Estimates, from a fitted model

# ML-estimated volume per atom [Å³]; ML-estimated thermal conductivity [W/(m K)]; ML-estimated formation enthalpy [eV atom⁻¹]; ML-estimated bulk modulus [GPa]
La3Ge3Rb2 33.9, 1.09, -0.61, 31.0
KSb2NbO6 16.77, 1.43, -2.08, 36.6
H2NO3Cl 12.34, 1.62, -0.30, 12.5
CuEu2O14Se2W2 13.67, 2.41, -2.10, 77
Re0.3Mo0.7C 10.25, 45.9, -0.19, 376
Cs3PbHF8 20.0, 0.68, -2.52, 19.1
Na2NiH4 11.35, 3.49, -0.22, 25.4
SrTe8O6F4 (space group P21/c) 20.3, 1.13, -1.41, 31.2
AlV6Ge 13.91, 8.3, -0.30, 167
Y2ReO6 12.36, 4.10, -2.99, 155
Fe4HoSb12 22.1, 1.45, -0.20, 91
Na3NdS3O12 12.91, 1.40, -2.20, 47.7
La2Li2B2O7 11.29, 2.24, -3.15, 95
LiAuH8N4 9.25, 2.05, -0.16, 21.3
Eu3Pb5 30.7, 9.2, -0.63, 39.1
RbSi0.2Ge0.8BiS4 (space group P21/c) 27.0, 0.60, -0.73, 21.1
C6F2ICl3 18.23, 1.33, -0.28, 10.2
Cd3Te2 30.0, 0.63, -0.30, 36.5
Lu3RuO4 13.41, 4.98, -3.09, 166
Mg3O14P2Pb3W 13.62, 1.27, -2.36, 72
RbLiH12S3C4 12.45, 1.48, -0.29, 9.6
Rb2Pr4Cl9O2 25.9, 0.99, -2.87, 34.2
K4Si6Te3O24 13.85, 2.63, -2.35, 71
CoAsIr 13.14, 6.2, -0.23, 214